Within ML-DFT-r2SCAN, Mg3Rh4Sb [R-3m] is found to have a colour CIELAB (L*) of 78.6.
Within ML-DFT-r2SCAN, LaTi6Te6Pb4 [Pc] is found to have a colour CIELAB (L*) of 71.8.
Within ML-DFT-r2SCAN, HfZr3Ag8GeRh3 [P-42m] is found to have a colour CIELAB (L*) of 76.6.
Within ML-DFT-r2SCAN, MnIn14FeSn10 [C2/m] is found to have a colour CIELAB (L*) of 89.5.
ErSc2Al4 [I4/mmm] was studied in ML-DFT-r2SCAN, where its colour CIELAB (L*) equals 76.5.
Within ML-DFT-r2SCAN, Mg3Co2Ag3Ge3Rh [P3] is found to have a colour CIELAB (L*) of 76.4.
Within ML-DFT-r2SCAN, Ce2Rh4SbAs3 [P-4m2] is found to have a colour CIELAB (L*) of 73.9.
Within ML-DFT-r2SCAN, Ta2W2Re [I4/mmm] is found to have a colour CIELAB (L*) of 79.4.
Zr2Mn9Al2Fe8B12W [R-3m] was studied in ML-DFT-r2SCAN, where its colour CIELAB (L*) equals 77.7.
Mg5NiGa2 [Pbam] was studied in ML-DFT-r2SCAN, where its colour CIELAB (L*) equals 88.3.
Ta2Nb7 [C2/m] was studied in ML-DFT-r2SCAN, where its colour CIELAB (L*) equals 76.1.
Within ML-DFT-r2SCAN, MgTi2Pd3 [P4/mmm] is found to have a colour CIELAB (L*) of 76.1.
Y8Hf3MnPd8 [P-42m] was studied in ML-DFT-r2SCAN, where its colour CIELAB (L*) equals 76.2.
Within ML-DFT-r2SCAN, Ti6IrO2 [Pnnm] is found to have a colour CIELAB (L*) of 79.2.
Within ML-DFT-r2SCAN, TaNi4Zn [F-43m] is found to have a colour CIELAB (L*) of 78.9.
Within ML-r2SCAN+rVV10, HfNb2Te4Se2 [P3m1] is found to have a colour CIELAB (L*) of 65.5.
Within ML-DFT-r2SCAN, LiZn3 [Pm-3m] is found to have a colour CIELAB (L*) of 92.8.
Within ML-DFT-r2SCAN, Ba2Au3Ga4Al [P-4m2] is found to have a colour CIELAB (L*) of 80.4.
Zr2TiIr3 [P63/mmc] was studied in ML-DFT-r2SCAN, where its colour CIELAB (L*) equals 79.2.
Zr6Te [Cmcm] was studied in ML-DFT-r2SCAN, where its colour CIELAB (L*) equals 80.1.
Within ML-DFT-r2SCAN, MgIrInMn [F-43m] is found to have a colour CIELAB (L*) of 74.3.
Within ML-DFT-r2SCAN, Sr2RuAu [Fm-3m] is found to have a colour CIELAB (L*) of 80.4.
Pd4Cu4Ir [P-1] was studied in ML-DFT-r2SCAN, where its colour CIELAB (L*) equals 85.2.
Within ML-DFT-r2SCAN, Pd5Ti2Sn5 [C2/m] is found to have a colour CIELAB (L*) of 79.9.